# Estimates from a network trained on simulations (not simulated directly)

Task: estimate the ML-r²SCAN result for Co$_7$Sc (P4/mmm, No. 123).
Answer: electrical resistivity times electron MFP 13 ×10⁻¹⁶ Ω m²